Surrogate-model predictions

estimated HSE06 gives Pd on Si's site next to Zn on Si's site in diamond cubic Si (space group Fd-3m) a binding energy (positive if they attract) (Pd_Si(0) + Zn_Si(-1) → Pd_Si–Zn_Si(-1)) of 1.36 eV. surrogate HSE06 gives an In vacancy paired with a substitutional Sr impurity at the In site in c-indium oxide a binding energy (positive if they attract) (between neutral defects) of 1.79 eV. estimated HSE06 gives N on C's site next to interstitial Mn in 3C-SiC (space group F-43m) (remark: shallow levels aren't counted) a transition level above valence band (+2/+1) of 1.13 eV. estimated HSE06 predicts that an O vacancy paired with a substitutional Y impurity at the Ga site in monoclinic IGZO (space group P2/m) (compositionally ordered alloy) (remark: shallow levels aren't counted) has a transition level above valence band (+2/0) of 2.57 eV. ML-predicted HSE06 predicts that a substitutional As impurity at the O site paired with a substitutional Al impurity at the Ga site in β-gallium oxide (space group C2/m) has a binding energy (positive if they attract) (Al_Ga(0) + As_O(+3) → Al_Ga–As_O(+3)) of 0.06 eV. estimated HSE06 predicts that K in an interstitial position paired with a substitutional S impurity at the O site in C-type yttrium oxide (remark: shallow levels aren't counted) has a transition level above valence band (+5/+3) of 0.68 eV. ML-estimated r2SCAN gives Pdᵢ migration in cubic boron nitride (space group F4̄3m) (zinc-blende, 2+ charge state) a migration barrier of 2.01 eV. ML-predicted HSE06 predicts that a substitutional Ba impurity at the Hf site paired with a substitutional As impurity at the Hf site in monoclinic hafnium oxide (space group P2₁/c) (remark: shallow levels aren't counted) has a transition level above valence band (-1/-3) of 3.81 eV. ML-estimated HSE06 gives Se migration by the interstitial mechanism in YOF (space group R-3m) (rhombohedral, charge +2) a migration barrier of 1.57 eV. surrogate HSE06 gives a substitutional F impurity at the O site paired with a substitutional Be impurity at the Si site in quartz (silica) (space group P3₂21) a binding energy (positive if they attract) (Be_Si(0) + F_O(+1) → Be_Si–F_O(+1)) of 1.67 eV. ML-predicted HSE06 gives a vacancy of Ga next to interstitial Mn in wurtzite GaN (space group P63mc) (remark: shallow levels aren't counted) a transition level above valence band (+2/+1) of 0.6 eV. ML-estimated HSE06 gives a substitutional F impurity at the O site paired with a substitutional As impurity at the O site in rock-salt magnesium oxide a binding energy (positive if they attract) (As_O(+3) + F_O(+1) → As_O–F_O(+4)) of -0.73 eV. surrogate r2SCAN predicts that Wᵢ migration in cubic zinc telluride (space group F4̄3m) (zinc-blende, 2+ charge state) has a migration barrier of 1.21 eV. ML-HSE06 predicts that a substitutional Lu impurity at the Zr site paired with a substitutional La impurity at the Zr site in monoclinic zirconia (space group P2₁/c) (remark: shallow levels aren't counted) has a transition level above valence band (+1/0) of 0.48 eV. ML-HSE06 gives vacancy-mediated Mn diffusion on the Ti sublattice in tetragonal titanium dioxide (space group P4₂/mnm) (rutile, 1- charge state) a migration barrier of 2.02 eV. ML-predicted r2SCAN gives vacancy-mediated Mo diffusion on the Ag sublattice in cubic silver (space group Fm3̄m) (fcc) a migration barrier of 0.72 eV.